Machine-learning estimates, not calculations

- monoclinic hafnium oxide, Re-W pair (Re_Hf–W_Hf): ML-predicted HSE06 (remark: shallow levels aren't counted) transition level above valence band (+4/+3) 2.17 eV